Properties predicted by machine learning for materials that may not exist:

We ran ML-HSE06 + spin-orbit coupling on an InP/In0.125Ga0.875As0.3125Sb0.6875 heterostructure (substrate: InP(110)) (remark: this method failed a lab check) and found that its conduction band offset Ec(second layer) − Ec(first layer) is 0.25 eV.

We ran ML-HSE06 hybrid DFT on orthorhombic Si3AsP3 in Pnma, No. 62 and found that its estimated band-gap energy is 1.14 eV.

We ran ML-r2SCAN meta-GGA on rhombohedral Pd2PtIn4 in R-3m, No. 166 and found that its formation energy is -0.51 eV per atom.

When monoclinic Sr6Te5Se in C2/m, No. 12 is calculated with ML-r2SCAN+rVV10 (remark: without LO-TO splitting), the highest-frequency Γ mode without LO–TO splitting is 154 cm^-1.

When amorphous Zr56Hf39Al5 oxide is calculated with ML-r2SCAN with HSE06's shift (remark: a learned potential made the glass; this method failed a lab check), the estimated Tauc bandgap Eg is 5.19 eV.

When LiAlSnO4 in Imma is calculated with ML-r2SCAN meta-GGA, the average electron effective mass is 0.43 m_e.

When EuLu2O4 in Pnma is calculated with ML-HSE06 hybrid DFT, the estimated band-gap energy is 1.88 eV.

When a-Sb12Sc12Te76 is calculated with ML-r2SCAN+D3 (remark: a learned potential made the glass), the estimated band gap (tail states excluded) is 1.00 eV.